indium(101)/Li-terminated lithium aluminate (101); ML-r²SCAN+rVV10 with HSE06 band edges; n-type Schottky barrier height: 2.37 eV
CuPd(110)/polar orthorhombic hafnia-structured hafnium oxide (210); ML-r²SCAN+rVV10 with HSE06 band edges; n-type Schottky barrier height: 3.07 eV
titanium aluminide (101)/rutile-structured silica(110); ML-r²SCAN+rVV10 with HSE06 band edges; n-type Schottky barrier height: 3.37 eV
indium(101)/Sr-terminated strontium zirconate (010); ML-r²SCAN+rVV10 with HSE06 band edges; n-type Schottky barrier height: 1.55 eV
rhodium(001)/sodium chloride (001); ML-r²SCAN+rVV10 with HSE06 band edges; n-type Schottky barrier height: 2.67 eV
copper(111)/α-cristobalite-structured silica(001); ML-r²SCAN+rVV10 with HSE06 band edges; n-type Schottky barrier height: 3.45 eV
vanadium(110)/tantalum pentoxide (100); ML-r²SCAN+rVV10 with HSE06 band edges; n-type Schottky barrier height: 0.82 eV
thallium(0001)/Mg-terminated potassium magnesium fluoride (001); ML-r²SCAN+rVV10 with HSE06 band edges; n-type Schottky barrier height: 4.08 eV
Ag(001) on LiNbO3(11−20) (lithium niobate structure); ML-r²SCAN+rVV10 with HSE06 band edges; n-type Schottky barrier height: 0.69 eV
AgMg(110)/Ca-terminated calcium zirconate (010); ML-r²SCAN+rVV10 with HSE06 band edges; n-type Schottky barrier height: 1.58 eV
CuAu(101)/sodium oxide (110); ML-r²SCAN+rVV10 with HSE06 band edges; n-type Schottky barrier height: 1.22 eV
lead(001)/corundum-structured indium oxide (0001); ML-r²SCAN+rVV10 with HSE06 band edges; n-type Schottky barrier height: -0.38 eV
Ti(0001) on KBr(001) (rock salt structure); ML-r²SCAN+rVV10 with HSE06 band edges; n-type Schottky barrier height: 0.92 eV
cobalt aluminide (110)/yttrium orthovanadate (110); ML-r²SCAN+rVV10 with HSE06 band edges; n-type Schottky barrier height: 0.38 eV
Pt3Sn(111)/Al2SiO5(101); ML-r²SCAN+rVV10 with HSE06 band edges; n-type Schottky barrier height: 3.42 eV
ruthenium aluminide (110)/lithium chloride (110); ML-r²SCAN+rVV10 with HSE06 band edges; n-type Schottky barrier height: 3.60 eV
Sb(0001) on TiO2(100) (rutile structure); ML-r²SCAN+rVV10 with HSE06 band edges; n-type Schottky barrier height: 0.34 eV
Pb(001) on Ca-ended CaSnO3(010) (orthorhombic perovskite structure); ML-r²SCAN+rVV10 with HSE06 band edges; n-type Schottky barrier height: 0.77 eV
Sn(100) on AlF3(11−20) (rhombohedral trifluoride structure); ML-r²SCAN+rVV10 with HSE06 band edges; n-type Schottky barrier height: 1.35 eV
osmium(0001)/bismuth oxychloride (001); ML-r²SCAN+rVV10 with HSE06 band edges; n-type Schottky barrier height: 0.08 eV
antimony(0001)/lithium tantalate (10−10); ML-r²SCAN+rVV10 with HSE06 band edges; n-type Schottky barrier height: 1.78 eV
chromium(110)/lanthanum gallate (010); ML-r²SCAN+rVV10 with HSE06 band edges; n-type Schottky barrier height: 2.02 eV
Cd(0001) on Sr-ended SrHfO3(010) (orthorhombic perovskite structure); ML-r²SCAN+rVV10 with HSE06 band edges; n-type Schottky barrier height: 2.66 eV
Ni(001) on CaWO4(112) (scheelite structure); ML-r²SCAN+rVV10 with HSE06 band edges; n-type Schottky barrier height: 1.36 eV